Surrogate-model predictions

Within ML-estimated r2SCAN, interstitial B (B(i)) diffusion in tetragonal ZrO2 in P42/nmc (singly negative) is found to have a migration barrier of 1.63 eV.